Calculated results with some random noise added

theta-alumina, V_{Al} defect; approximate HSE (remark: v_Al(-3) may not be converged); trap level Et − Ev (-3/-2): 2.17 eV
hafnium oxide [Pca2₁, #29], N_{O} defect; approximate HSE; trap level Et − Ev (+2/+3): 1.06 eV
4H-silicon carbide [P6₃mc, #186], N_{C}–P_{Si} complex; approximate HSE; binding energy Eb (> 0 is attractive) for n-type limit, EF = Ec: 0.97 eV
HfZrO4 [Pc], La on Hf's site next to W on Hf's site, an ordered alloy; approximate HSE; binding energy Eb (> 0 is attractive) for La_{Hf}⁻¹ + W_{Hf}⁺¹ ⇌ (La_{Hf}–W_{Hf})⁰: 0.55 eV
wurtzite GaN [P63mc], S on N's site next to interstitial H; approximate HSE; binding energy Eb (> 0 is attractive) for S_{N}⁺¹ + Hᵢ⁻¹ ⇌ (S_{N}–Hᵢ)⁰: 0.5 eV
diamond-cubic silicon [Fd3̄m, #227], vacancy-mediated Al diffusion on the Si sublattice, -1 charge state; approximate r²SCAN (remark: In r2SCAN, at the lowest form, the triplet lies only +0.06 eV from the closed shell before it relaxes, and it has a path only in the smaller cell); Em (3D): 1.61 eV
monoclinic gallium oxide, Li_{Ga} defect; approximate HSE; trap level Et − Ev (-2/-1): 1.28 eV